Predictions of a model fitted to DFT for possibly hypothetical materials:

According to ML-HSE, BaSrMn2O6 (I-42m) has an estimated band gap of 2.13 eV.
According to ML-r²SCAN, Pb2GdSbO6 (#12) has an estimated band gap of 2.78 eV.